Machine-learning estimates, not calculations

ML-r²SCAN gives migration of the vanadium interstitial in boron monoarsenide in F-43m, cubic (zinc-blende, charge state +1) a migration barrier of 2.27 eV.
ML-predicted r²SCAN gives interstitial vanadium diffusion in bixbyite Y2O3 in Ia-3, No. 206 (q=+3) a migration barrier of 1.8 eV.
ML-estimated HSE06 predicts that Ar in interstitial configuration carrying total charge 0 in InGaZnO4 (ordered crystalline) has a kinetic barrier to long-range diffusion of 0.89 eV.
ML-predicted r2SCAN gives the Mo_Ga-V_Ga pair in the -3 charge state in GaN in P63mc (wurtzite) an activation energy for migration of 2.53 eV.
ML-estimated r2SCAN gives P on interstitial sites with charge +3 in In2O3 in Ia-3 (bixbyite) a migration barrier of 1.68 eV.
surrogate r2SCAN predicts that interstitial F atoms, q = +1 in TiO2 in P42/mnm (rutile) has a migration enthalpy of 1.54 eV.
surrogate r2SCAN predicts that Br_i in charge state -1 in La2O3 (hexagonal) has a migration barrier of 0.92 eV.
ML-r2SCAN meta-GGA predicts that vanadium interstitial migration in monoclinic hafnium oxide (charge state +3) has a migration barrier of 2.6 eV.